Throughout this document, values are a machine-learned model's estimates of what the named functional would produce, not calculations or measurements. Some random noise has been added.

The entry for H at an interstitial site at the interface between LaSi and Ge(110) (remark: an idealized interface) records the surrogate r2SCAN segregation energy as -1.3 eV.
Turning to Ru occupying one Zn site and the Pt_i defect on neighbouring sites in ZnO (P63mc), the surrogate HSE06 association energy (energy released on pairing, with all species neutral) amounts to about 1.9 eV.
The dopant segregation energy (positive if the dopant prefers the semiconductor interior to every interface site) obtained with surrogate r2SCAN for a substitutional C atom placed at the amorphous Ga2O3-on-Si(001) interface (remark: an idealized interface; a learned potential made the glass) is -1.27 eV.
For the pairing energy (isolated neutral defects minus neutral pair, positive if bound) for S substituting for O directly beside the vanadium-on-La substitution in rhombohedral LaAlO3, the surrogate HSE06 value is 0.91 eV.
Applied to the Ir2Si/Ge(111) heterointerface hosting Bi on a host lattice site (remark: an idealized interface), surrogate r2SCAN gives the best-site segregation energy (interface minus semiconductor interior) as -1.29 eV.
In this work, the binding energy (cost of moving the two defects far apart, all species neutral) for the Sc-on-Zn substitution and a single O vacancy side by side in InGaZnO4 at the surrogate HSE06 level is -0.26 eV.
Applied to one Fe atom in an interstitial position held at a monovacancy with one B substituted in its first shell in Si, surrogate HSE06 gives the interstitial trapping energy (energy before capture minus energy after, neutral charge states throughout) as 4.4 eV.
The predicted bulk-to-interface transfer energy (dopant energy at the best interface site minus that in the semiconductor) for an extra Mn atom between lattice sites at the interface between Sc2Pt and Si(110) (remark: an idealized interface), using surrogate r2SCAN, is -1.7 eV.
Within surrogate r2SCAN, the segregation energy per atom (most stable interface position minus a position inside the semiconductor) for the Co interstitial at an interface site in the amorphous Al0.6Nd0.4O1.5/Si(001) stack (remark: an idealized interface; a learned potential made the glass) comes to -0.1 eV.
System: an overlayer of Cu3Au(111) on rutile-type IrO2(110) with N at 7.5 atoms per nm² at the buried interface (remark: this method has passed no lab check, and failed one on pairs that react); functional: surrogate r2SCAN+rVV10; film-substrate work of separation (including relaxation, with the impurity remaining on the surface where it is more stable): 0.4 J/m².
Surrogate HSE06 puts the pair dissociation energy (energy needed to split the neutral pair into isolated neutral defects) for one Nb atom in an interstitial position adjacent to interstitial Ru in zinc-blende CdTe at about 3.27 eV.
What does surrogate HSE06 give for the pair dissociation energy (energy needed to split the neutral pair into isolated neutral defects) of Se substituting for O and the Se_O substitutional defect side by side in TiO2 (P42/mnm)? 1.09 eV.
The defect binding energy (pair and separate parts all uncharged, positive means bound) obtained with surrogate HSE06 for the nearest-neighbour pair of N at a site normally held by Si and Y occupying one Si site in SiGe is 1.9 eV.
Turning to NbC(001) (rock salt structure) coated with Sn(100), with C impurities at 6.4e14 cm⁻² at the boundary (remark: this method has passed no lab check, and failed one on pairs that react), the surrogate r2SCAN+rVV10 separation energy per unit area (after relaxation, impurity kept on the side that minimizes the energy) amounts to about 1.7 J/m².
The surrogate HSE06 binding energy (neutral pair relative to its separate neutral parts, positive if bound) for zinc-blende ZnS with the Ru_Zn substitutional defect sitting right next to Cr at a site normally held by Zn is 1.1 eV.
Checked the surrogate HSE06 pair dissociation energy (energy needed to split the neutral pair into isolated neutral defects) for a pair of adjacent defects in InGaAs2 comprising a single In vacancy and interstitial Zr and got about 3.7 eV.
The short answer is that the surrogate HSE06 pairing energy (isolated neutral defects minus neutral pair, positive if bound) for the nearest-neighbour pair of a single Bi atom replacing As and Bi at a site normally held by As in GaAs is 0.1 eV.
Next is one Cu atom in place of a host Si atom immediately neighbouring N at a site normally held by C in 4H-SiC, where surrogate HSE06 puts the binding energy (energy released when two neutral defects form a neutral pair) at 3.06 eV.
